Compound & Method & Result \\
\hline
K$_{2}$PdCl$_{6}$(110)/Ge(110) stack & ML-r2SCAN+rVV10 with HSE06 band edges & band offset VBM(K$_{2}$PdCl$_{6}$) − VBM(Ge) -1.9 eV \\
BaO(100)/Ge(100) stack, fit 2 & ML-r2SCAN+rVV10 with HSE06 band edges & band offset VBM(BaO) − VBM(Ge) -2.7 eV \\
TlSe(110)/CaMg$_{2}$N$_{2}$(0001) stack & ML-r2SCAN+rVV10 with HSE06 band edges & band offset VBM(TlSe) − VBM(CaMg$_{2}$N$_{2}$) 0.0 eV \\
AgCu$_{2}$PS$_{4}$(010)/LaP(100) stack & ML-r2SCAN+rVV10 with HSE06 band edges & band offset VBM(AgCu$_{2}$PS$_{4}$) − VBM(LaP) -1.2 eV \\